Properties predicted by machine learning for materials that may not exist (not simulated directly)

compound & functional & remark & band offset VBM(first layer) − VBM(second layer) [eV] \\
\hline
La0.5Y0.5ScO3/LaSc0.5In0.5O3 on GdScO3(001) & an ML model of a dielectric-dependent hybrid with spin–orbit coupling & this method failed a lab check & -0.01 \\
β-Ga1.5Al0.5O3/β-In0.25Al0.75GaO3 heterojunction (substrate: β-AlGaO3(010)) & an ML model of a dielectric-dependent hybrid with spin–orbit coupling & this method failed a lab check & 0.02 \\
PbGe0.75Zr0.25O3/NaSbO3 heterojunction (substrate: GdScO3(001)) & an ML model of a dielectric-dependent hybrid with spin–orbit coupling & this method failed a lab check & 1.42 \\
LaSc0.25Al0.75O3/SrSnO3 heterojunction (substrate: BaTiO3(001)) & an ML model of a dielectric-dependent hybrid with spin–orbit coupling & this method failed a lab check & 0.73 \\
SrTi0.75Sn0.25O3/Sr0.5Ba0.5TiO3 heterojunction (substrate: Ba0.5Ca0.5Hf0.75Ge0.25O3(001)) & an ML model of a dielectric-dependent hybrid with spin–orbit coupling & this method failed a lab check & -0.27 \\
Ba0.5Ca0.5Zr0.75Sn0.25O3/SrZrO3 heterojunction (substrate: SrTiO3(001)) & an ML model of a dielectric-dependent hybrid with spin–orbit coupling & this method failed a lab check & -0.05 \\
La0.5Bi0.5Al0.75Sc0.25O3/PbSn0.5Zr0.5O3 heterojunction (substrate: LaAl0.75Ga0.25O3(001)) & an ML model of a dielectric-dependent hybrid with spin–orbit coupling & this method failed a lab check & -0.41 \\
Ba0.5Sr0.5Hf0.25Sn0.75O3/SrHf0.25Zr0.75O3 heterojunction (substrate: SrTiO3(001)) & an ML model of a dielectric-dependent hybrid with spin–orbit coupling & this method failed a lab check & -0.19 \\
PbTiO3/AgNbO3 on Sr0.5Ca0.5ZrO3(001) & an ML model of a dielectric-dependent hybrid with spin–orbit coupling & this method failed a lab check & 0.26 \\
β-In0.5Al0.5GaO3/β-AlGa0.5In0.5O3 heterojunction (substrate: β-In0.5Ga1.5O3(−201)) & an ML model of a dielectric-dependent hybrid with spin–orbit coupling & this method failed a lab check & 0.22 \\
LaLu0.5Al0.5O3/SrHfO3 heterojunction (substrate: SrZrO3(001)) & an ML model of a dielectric-dependent hybrid with spin–orbit coupling & this method failed a lab check & 0.75 \\
β-Ga1.25Al0.75O3/β-Ga1.75In0.25O3 heterojunction (substrate: β-Al0.25In0.25Ga1.5O3(−201)) & an ML model of a dielectric-dependent hybrid with spin–orbit coupling & this method failed a lab check & -0.17 \\
Sr0.5Ca0.5HfO3/BiScO3 on LaInO3(001) & an ML model of a dielectric-dependent hybrid with spin–orbit coupling & this method failed a lab check & -1.20 \\
KTaO3/LaScO3 heterojunction (substrate: K0.5Ag0.5NbO3(001)) & an ML model of a dielectric-dependent hybrid with spin–orbit coupling & this method failed a lab check & -0.16 \\
SrGeO3/KNbO3 heterojunction (substrate: KTa0.5Sb0.5O3(001)) & an ML model of a dielectric-dependent hybrid with spin–orbit coupling & this method failed a lab check & 0.23 \\
NaSbO3/Pb0.5Ca0.5SnO3 heterojunction (substrate: AgNbO3(001)) & an ML model of a dielectric-dependent hybrid with spin–orbit coupling & this method failed a lab check & -1.55 \\